The following values are all machine-learning estimates of the named functional's results, rather than calculations or measurements. Some random noise has been added.

For an interstitial Al atom trapped by a cluster of two Al substituted next to a vacancy in Si (Fd-3m) (remark: all defects neutral), we find the ML-estimated HSE06 interstitial-to-cluster binding energy to be 3.6 eV.
Here the complex binding energy (sum of the two neutral formation energies minus that of the neutral pair) for the Cl-on-Ge substitution as a nearest neighbour of N on a host lattice site in germanium is given by ML-estimated HSE06 as about 2.1 eV.
For Ca at a site normally held by Te directly beside substitutional Mg on the Te site in monolayer MoTe2, the neutral-state binding energy at the ML-estimated HSE06 level of theory is 0.8 eV.
System: a single Na interstitial and interstitial Cr side by side in rutile GeO2; functional: ML-estimated HSE06; defect-pair binding energy (all species neutral, positive for attraction): 0.72 eV.
Modelling a single Se atom replacing O and one Cu atom in place of a host Hf atom side by side in polar orthorhombic HfO2 with ML-estimated HSE06, one finds that the pair binding energy (neutral charge states, negative if unbound) is about 2.1 eV.
ML-estimated HSE06 predicts the pair binding energy (neutral charge states, negative if unbound) for the nearest-neighbour configuration of an extra F atom between lattice sites and the Fe_Si substitutional defect in Si to be 1.0 eV.
